Estimated by a model fitted to DFT

formula & method & remark & W$_{sep}$ [J/m^2] \\
\hline
Pbcn V2C(010) on Pnma Ca2SiO4(100) & ML-estimated r²SCAN+rVV10 & this method failed a lab check: work of separation & 1.62 \\
cubic LaCd(111)/cubic ScSe(100) stack & ML-estimated r²SCAN+rVV10 & - & 1.07 \\
P63/mmc ZrNi3(10-10) on P63/mcm Nb5N6(10-10) & ML-estimated r²SCAN+rVV10 & - & 3.89 \\
Cd(0001) bonded to LaAlO$_{3}$(11$\bar{2}$0) (rhombohedral perovskite type) & ML-estimated r²SCAN+rVV10 & this method failed a lab check: a work of adhesion's change between two substrates & 0.58 \\
cubic LaZn(100)/cubic HfO$_{2}$(111) stack & ML-estimated r²SCAN+rVV10 & this method failed a lab check: work of separation & 1.45 \\
cubic LuMg(110)/cubic YNiSb(100) stack & ML-estimated r²SCAN+rVV10 & this method failed a lab check: work of separation & 2.12 \\
hexagonal Hf$_{3}$Al$_{3}$C$_{5}$(0001)/orthorhombic BaMgF$_{4}$(010) stack & ML-estimated r²SCAN+rVV10 & this method failed a lab check: work of separation & 1.04 \\
cubic Cu(100)/cubic TiN(100) stack & ML-estimated r²SCAN+rVV10 & - & 1.76 \\
orthorhombic NiSi(001)/orthorhombic BaZnOS(110) stack & ML-estimated r²SCAN+rVV10 & this method failed a lab check: work of separation & 1.92 \\
tetragonal Zr$_{9}$S$_{2}$(001)/cubic Ir(100) stack & ML-estimated r²SCAN+rVV10 & - & 6.13 \\
P4132 Ta3Al2C(100) on Fm-3m HoN(100) & ML-estimated r²SCAN+rVV10 & this method failed a lab check: work of separation & 2.88 \\
Fm-3m Co2MnSi(110) on Fm-3m LaSe(100) & ML-estimated r²SCAN+rVV10 & - & 2.01 \\
orthorhombic Y$_{4}$C$_{5}$(110)/cubic Pd(100) stack & ML-estimated r²SCAN+rVV10 & - & 3.38 \\
cubic Nb$_{3}$Sn(110)/monoclinic GdTaO$_{4}$(010) stack & ML-estimated r²SCAN+rVV10 & this method failed a lab check: work of separation & 1.69 \\
hexagonal TiSe(10$\bar{1}$0)/cubic NbIr$_{3}$(100) stack & ML-estimated r²SCAN+rVV10 & - & 3.28 \\
tetragonal SnO$_{2}$(110)/orthorhombic PdF$_{4}$(100) stack & ML-estimated r²SCAN+rVV10 & - & 1.23 \\
orthorhombic Cr$_{3}$C(011)/rhombohedral NaNO$_{3}$(10$\bar{1}$4) stack & ML-estimated r²SCAN+rVV10 & this method failed a lab check: work of separation & 1.94 \\
P4/nmm CaHI(001) on P63/mmc CuScO2(11-20) & ML-estimated r²SCAN+rVV10 & - & 0.34 \\
orthorhombic BaZnOS(011)/orthorhombic Ag2BaSnSe4(001) & ML-estimated r²SCAN+rVV10 & - & 0.63 \\
cubic SmRh(100)/orthorhombic PdSi(011) stack & ML-estimated r²SCAN+rVV10 & - & 3.74 \\
tetragonal TiH$_{2}$(101)/cubic Ba$_{3}$SnO(110) stack & ML-estimated r²SCAN+rVV10 & - & 0.72 \\
tetragonal Mo$_{3}$B$_{2}$(201)/rhombohedral GaF$_{3}$(10$\bar{1}$4) stack & ML-estimated r²SCAN+rVV10 & this method failed a lab check: work of separation & 1.52 \\
trigonal Ta$_{2}$N(10$\bar{1}$0)/hexagonal CoSn(10$\bar{1}$0) stack & ML-estimated r²SCAN+rVV10 & - & 3.26 \\
hexagonal Zr$_{2}$InN(0001)/cubic LaZn(100) stack & ML-estimated r²SCAN+rVV10 & - & 3.13 \\